Machine-learning estimates for known or invented materials:

We ran ML-r2SCAN on amorphous Si58La17P14Ti11 oxide (remark: a learned potential made the glass) and found that its total dielectric constant (electronic + ionic) is 7.7.

We ran ML-r2SCAN on amorphous Mg58Al42 oxide (remark: a learned potential made the glass) and found that its total dielectric constant (electronic + ionic) is 9.3.

When non-crystalline Si<sub>0.39</sub>La<sub>0.34</sub>Mg<sub>0.27</sub>O<sub>x</sub>N<sub>y</sub> (N/(N+O) = 0.5) is calculated with ML-r2SCAN (remark: a learned potential made the glass), the total dielectric constant (electronic + ionic) is 16.8.

When non-crystalline Si<sub>0.7</sub>W<sub>0.3</sub>O<sub>2.3</sub> is calculated with ML-r2SCAN (remark: a learned potential made the glass), the total dielectric constant (electronic + ionic) is 5.33.